This document contains no calculations or measurements, only machine-learned estimates of what each named method would give. Some random noise has been added.

At the ML-HSE06 level, the binding energy (positive if they attract) (between neutral defects) for Re replacing In adjacent to an As vacancy defect in CuAu-I ordered GaInAs2 (#115, ordered alloy phase) is -0.4 eV.
For a system consisting of the Sr(001)-on-Ti-terminated TiB2(0001) (aluminium diboride type) interface carrying chlorine at a coverage of 2.00 ML (remark: this method has passed no lab check, and failed one on pairs that react), the ML-r²SCAN+rVV10 relaxed separation energy per unit area is 0.8 J/m2.
Property: binding energy (positive if they attract) (between neutral defects); system: a N-on-Si substitution complexed with an O-on-Si substitution in zinc-blende SiGe (ordered alloy); ML-HSE06 value: 1.0 eV.
In ML-r2SCAN, the interface segregation energy (lowest-energy interface site minus semiconductor bulk site) associated with substitutional antimony on the Si site at the junction of YRh2 and Si(001) (remark: an idealized interface) is -0.42 eV.
According to ML-r²SCAN+rVV10, the work of separation for the Ag(111)-on-ZrO2-terminated BaZrO3(001) (cubic perovskite type) interface carrying 0.21 ML of nitrogen (remark: this method failed a lab check: a work of adhesion's change between two substrates) equals 1.0 J/m2.
In ML-r2SCAN, the segregation energy (negative when the best interface site is more stable than a site inside the semiconductor) associated with an interstitial tungsten atom located at the Ge(001)/ScPd boundary (remark: an idealized interface) is -3.19 eV.
For the binding energy E_b (neutral pair from neutral constituents, positive if bound) of the complex formed by a Si vacancy defect and a Br-for-Si substitution in zinc-blende Si0.5Ge0.5 (chemically ordered alloy), ML-HSE06 yields 2.3 eV.
Within ML-HSE06, the binding energy of the complex (neutral defects, positive means attraction) for Be<sub>Ga</sub>-Ag<sub>i</sub> in gallium monoarsenide comes to 1.7 eV.
For the segregation energy (final minus initial energy as the dopant leaves the semiconductor interior for the best interface site) of the tin-on-Si substitution at an interface site in the Ti2Pd/Si(110) stack (remark: an idealized interface), ML-r2SCAN yields -0.3 eV.
In ML-HSE06, the pairing energy (neutral defects, energy released on pairing) associated with vanadium at the yttrium position next to interstitial hafnium in cubic Y2O3 is 2.9 eV.
For the Au(001)/VB(111) (CrB type) interface after the addition of 1/2 ML of chlorine (remark: this method has passed no lab check, and failed one on pairs that react), ML-r²SCAN+rVV10 gives the relaxed work of separation as 0.52 J/m2.
Applied to the As_{O}-Ru_{Cu} complex in cuprous oxide (Cu2O) (Pn-3m, #224), ML-HSE06 gives the pairing energy (neutral defects, positive if bound) as about 1.5 eV.
The ML-HSE06 complex binding energy (positive means attraction) for neutral defects for the W-Zr pair (WGe–ZrGe) in zinc blende Si₀.₅Ge₀.₅ (modeled as an ordered alloy) is 0.53 eV.
Going by ML-HSE06, the trap binding energy (last interstitial only, all species neutral, positive if trapped) for the F_i defect trapped by a vacancy decorated with two Bi on adjacent substitutional sites in diamond cubic Si should be about 2.7 eV.
Density functional theory with ML-HSE06 puts the pair binding energy for neutral pair from neutral constituents (isolated defects minus complex) for the La_{Y}–N_{i} complex in cubic yttrium(III) oxide (Ia-3, No. 206) at 0.6 eV.
The incremental binding energy (separate cluster and interstitial minus the combined complex, all neutral) that ML-HSE06 assigns to a single tungsten interstitial added to the vacancy-centred BV cluster in diamond cubic Si (Fd-3m) is about 4.1 eV.
